Estimates from a network trained on simulations for materials that may not exist (not simulated directly).

* Y5Sb3S (P63/mcm): ML-r²SCAN bulk resistivity at room temperature 90 uOhm cm
* Rh3Nb on amorphous ZrO2: ML-r²SCAN (remark: a learned potential made the glass) work per unit area to separate the interface without relaxation 2.30 J m-2